Calculated results with some random noise added

compound & symmetry & case & functional & remark & binding energy evaluated at mid-gap [eV] \\
\hline
HfZrO4 & Pc & vacancy left by a missing Zr atom directly beside Ta substituting for Hf, an ordered alloy & approximate HSE06 & Ta_Hf–v_Zr can rearrange into a lower defect; v_Zr can rearrange into a lower defect & 0.75 \\